Estimated by a model fitted to DFT

With ML-predicted HSE06, we obtain for F<sub>C</sub>–B<sub>C</sub> in 4H-silicon carbide (space group P6<sub>3</sub>mc) a pair binding energy for B<sub>C</sub><sup>-</sup> + F<sub>C</sub><sup>3+</sup> -> (B<sub>C</sub>–F<sub>C</sub>)<sup>2+</sup> (energy released on pairing) of 1.59 eV.
With surrogate HSE06, we obtain for Te<sub>As</sub>–La<sub>In</sub> in CuAu-I ordered In<sub>0.5</sub>Ga<sub>0.5</sub>As (an ordered alloy) a pair binding energy for La<sub>In</sub><sup>0</sup> + Te<sub>As</sub><sup>+</sup> -> (La<sub>In</sub>–Te<sub>As</sub>)<sup>+</sup> (energy released on pairing) of 0.03 eV.
With ML-HSE06, we obtain for Y<sub>Hf</sub>–O<sub>Hf</sub> in monoclinic ordered Hf<sub>0.5</sub>Zr<sub>0.5</sub>O<sub>2</sub> (space group Pc) (an ordered alloy) (remark: shallow levels aren't counted) a (4−/5−) charge transition level above the VBM of 4.39 eV.
With surrogate HSE06, we obtain for Sc<sub>In</sub>–B<sub>In</sub> in bixbyite indium(III) oxide a pair binding energy for B<sub>In</sub><sup>+</sup> + Sc<sub>In</sub><sup>0</sup> -> (B<sub>In</sub>–Sc<sub>In</sub>)<sup>+</sup> (energy released on pairing) of 0.26 eV.
Calculations on Be on Hf's site next to N on O's site in monoclinic HfO2 (space group P21/c) with surrogate HSE06 yield a pair binding energy for neutral pair from neutral constituents (energy released on pairing) of 3.31 eV.
Calculations on V<sub>As</sub>–S<sub>As</sub> in cubic aluminum arsenide with estimated HSE06 yield a pair binding energy for S<sub>As</sub><sup>+</sup> + V<sub>As</sub><sup>-</sup> -> (S<sub>As</sub>–V<sub>As</sub>)<sup>0</sup> (energy released on pairing) of 0.67 eV.
With ML-predicted r²SCAN, we obtain for the iron–vacancy pair moving on the gallium sublattice in wurtzite gallium(III) nitride (space group P6<sub>3</sub>mc) (charge state -1) a migration barrier of 2.57 eV.
Calculations on Ni<sub>i</sub>–Sr<sub>Sc</sub> in cubic scandia with ML-predicted HSE06 yield a pair binding energy for neutral pair from neutral constituents (energy released on pairing) of 3.29 eV.
With surrogate HSE06, we obtain for N on P's site next to interstitial C in zinc-blende GaP (space group F-43m) (remark: shallow levels aren't counted) a (−/2−) charge transition level above the VBM of 1.77 eV.
Calculations on Li<sub>In</sub>–Fe<sub>In</sub> in monoclinic IGZO (space group P2/m) (an ordered alloy) with ML-HSE06 yield a pair binding energy for neutral pair from neutral constituents (energy released on pairing) of 0.44 eV.
Calculations on Te migration by the vacancy mechanism in SrTiO3 (space group I4/mcm) (tetragonal, on O's site, paired with a vacancy of O, charge +2) with ML-r²SCAN yield a migration barrier of 1.57 eV.
Calculations on Cu<sub>i</sub>–Zr<sub>Y</sub> in bixbyite yttria with ML-HSE06 (remark: shallow levels aren't counted) yield a (2+/0) charge transition level above the VBM of 4.47 eV.
Calculations on interstitial manganese (Mn<sub>i</sub>) diffusion in zircon-type hafnium orthosilicate (space group I4<sub>1</sub>/amd) (charge state +2) with estimated r²SCAN yield a migration barrier of 0.41 eV.
Calculations on Te on Si's site next to interstitial Fe in diamond cubic Si (space group Fd-3m) with ML-HSE06 (remark: shallow levels aren't counted) yield a (+/0) charge transition level above the VBM of 0.89 eV.
With ML-predicted HSE06, we obtain for Ca on Si's site next to Se on O's site in α-quartz SiO2 (space group P3221) (remark: shallow levels aren't counted) a (−/2−) charge transition level above the VBM of 4.78 eV.
Calculations on F<sub>i</sub>–Cu<sub>W</sub> in 2H-tungsten diselenide with ML-estimated HSE06 yield a pair binding energy for E<sub>F</sub> = E<sub>v</sub> + E<sub>g</sub>/2 (energy released on pairing) of -0.02 eV.
With ML-estimated HSE06, we obtain for Re<sub>Al</sub>–La<sub>Al</sub> in α-aluminum oxide (remark: shallow levels aren't counted) a (+/0) charge transition level above the VBM of 4.67 eV.
With ML-predicted HSE06, we obtain for Te<sub>N</sub>–In<sub>Al</sub> in w-aluminum nitride (remark: shallow levels aren't counted) a (3+/2+) charge transition level below the CBM of 5.25 eV.
With ML-HSE06, we obtain for N<sub>i</sub>–Mg<sub>Ga</sub> in β-gallium(III) oxide a pair binding energy for Fermi level at the host's own trapped hole's level (energy released on pairing) of 0.77 eV.
With ML-r²SCAN, we obtain for the fluorine–vacancy pair moving on the oxygen sublattice in rutile titania (space group P4<sub>2</sub>/mnm) (charge state +1) a migration barrier of 1.71 eV.
Calculations on the cadmium–vacancy pair moving on the gallium sublattice in zinc-blende gallium(III) arsenide (space group F-43m) (charge state -4) with ML-predicted r²SCAN yield a migration barrier of 2.05 eV.
With surrogate r²SCAN, we obtain for interstitial palladium (Pd<sub>i</sub>) diffusion in zinc-blende boron nitride (space group F-43m) (charge state 0) a migration barrier of 1.11 eV.
Calculations on Ga<sub>Mg</sub>–Ag<sub>Mg</sub> in cubic magnesia (space group Fm-3m) with ML-predicted HSE06 yield a pair binding energy for Ag<sub>Mg</sub><sup>0</sup> + Ga<sub>Mg</sub><sup>+</sup> -> (Ag<sub>Mg</sub>–Ga<sub>Mg</sub>)<sup>+</sup> (energy released on pairing) of 0.1 eV.
Calculations on Ag on Zn's site next to N on S's site in zinc-blende ZnS (space group F-43m) with ML-estimated HSE06 yield a pair binding energy for p-type limit, E<sub>F</sub> = E<sub>v</sub> (energy released on pairing) of 0.75 eV.
With surrogate HSE06, we obtain for H<sub>i</sub>–Cl<sub>N</sub> in sinoite (disilicon dinitride oxide) a pair binding energy for Cl<sub>N</sub><sup>2+</sup> + H<sub>i</sub><sup>+</sup> -> (Cl<sub>N</sub>–H<sub>i</sub>)<sup>3+</sup> (energy released on pairing) of -1.06 eV.
Calculations on C<sub>i</sub>–F<sub>O</sub> in baddeleyite (zirconium dioxide) with ML-HSE06 yield a pair binding energy for F<sub>O</sub><sup>0</sup> + C<sub>i</sub><sup>2-</sup> + e⁻ -> (F<sub>O</sub>–C<sub>i</sub>)<sup>3-</sup> (energy released on pairing) of 0.76 eV.
Calculations on Ba on In's site next to N on P's site in zinc-blende InP (space group F-43m) with ML-estimated HSE06 yield a pair binding energy for Ba<sub>In</sub><sup>-</sup> + N<sub>P</sub><sup>0</sup> -> (Ba<sub>In</sub>–N<sub>P</sub>)<sup>-</sup> (energy released on pairing) of 0.73 eV.
With ML-estimated HSE06, we obtain for In<sub>Ge</sub>–B<sub>Ge</sub> in alpha-quartz germania a pair binding energy for B<sub>Ge</sub><sup>+</sup> + In<sub>Ge</sub><sup>0</sup> -> (B<sub>Ge</sub>–In<sub>Ge</sub>)<sup>+</sup> (energy released on pairing) of 1.35 eV.
With estimated HSE06, we obtain for the silicon–vacancy pair moving on the carbon sublattice in diamond-cubic carbon (space group Fd-3m) (charge state 0) a migration barrier of 8.51 eV.